Estimates, from a fitted model

Columns: ML-estimated coefficient of thermal expansion [10⁻⁶ K⁻¹]; ML-estimated Debye temperature [kelvin]
ZnSiBi₂O₆ is 6.9 329
Fe₀.₂₂Cr₁.₇₈O₃ (R-3c) is 7.2 657
Sr3Fe2(SiO4)3 is 7.2 597
Fe₀.₉₉₃₄Ti₀.₀₀₁₈Mn₀.₀₀₂₈Se₀.₄S₀.₆₀₂ is 16 245
GaRu₂ is 10 379
Ta₀.₆Pt₀.₄ is 7.3 278
Nb₂CdC is 8.0 402
Mo₃Mg₂K₂O₁₂ is 20 318
Cd₀.₈₆Mg₀.₁₄ is 29 193
HfTiF6 is -0.4 329
HoPt0.8Zn1.2 is 13 217
Ti₀.₆₅Ta₀.₃₅ is 7.4 193
Au₄TlCa is 19 153
B0.33Pt0.67 is 8 255
Nb₂B₃ is 6.6 816
Ru₃C is 6.8 452
Hf₂PrKO₆ is 7.0 472
Tm3H3PbO5 is 14 294
In₄₀Eu₂₁ is 19 207
NiTi2O5 is 9 614
Sc₀.₃₈₄Tm₀.₅₇₆Te is 14 214
Ti₂NaAs₃O₁₂ is 8 478
CeAlTi₃N is 9 415
Zr₃Si₀.₂Ge₀.₈C₂ is 7.9 559
TmTeClO₄ is 12 283
MnCo₁.₇₈Fe₀.₂₂O₄ is 11 487
GaCO₃F is 14 497
Pt₀.₉₁₁₈Co₀.₀₅₈₂S₂ is 10 253
NaZnSb₀.₉₅As₀.₀₅ is 32 198
Co0.89Cu0.11O is 12 476
PtTi₆GeC₄ is 9 570
In₂Ge is 21 159